{"compound": "bilayer MgCl2", "method": "ML-r2SCAN+rVV10", "remark": "this method failed a lab check", "work of separation [J/m²]": 0.168}
{"compound": "bilayer Ta₂Pd₃Te₅", "method": "ML-r2SCAN+rVV10", "remark": "this method failed a lab check", "work of separation [J/m²]": 0.355}
{"compound": "bilayer CrBr₃", "method": "ML-r2SCAN+rVV10", "remark": "this method failed a lab check", "work of separation [J/m²]": 0.202}
{"compound": "bilayer Ni₂AgS₄", "method": "ML-r2SCAN+rVV10", "remark": "this method failed a lab check", "work of separation [J/m²]": 0.503}
{"compound": "bilayer VGeTe3", "method": "ML-r2SCAN+rVV10", "remark": "this method failed a lab check", "work of separation [J/m²]": 0.299}
{"compound": "bilayer RhBr₃", "method": "ML-r2SCAN+rVV10", "remark": "this method failed a lab check", "work of separation [J/m²]": 0.227}
{"compound": "bilayer NiGa₂S₄", "method": "ML-r2SCAN+rVV10", "remark": "this method failed a lab check", "work of separation [J/m²]": 0.271}
{"compound": "bilayer Bi₄S₃Se₃", "method": "ML-r2SCAN+rVV10", "remark": "this method failed a lab check", "work of separation [J/m²]": 0.286}
{"compound": "bilayer VITe₄", "method": "ML-r2SCAN+rVV10", "remark": "this method failed a lab check", "work of separation [J/m²]": 0.300}
{"compound": "bilayer Zn₂Bi₂Se₅", "method": "ML-r2SCAN+rVV10", "remark": "this method failed a lab check", "work of separation [J/m²]": 0.339}
{"compound": "bilayer Na₂Pt(OH)₆", "method": "ML-r2SCAN+rVV10", "remark": "this method failed a lab check", "work of separation [J/m²]": 0.620}
{"compound": "bilayer Nb₂CuS₄", "method": "ML-r2SCAN+rVV10", "remark": "this method failed a lab check", "work of separation [J/m²]": 0.404}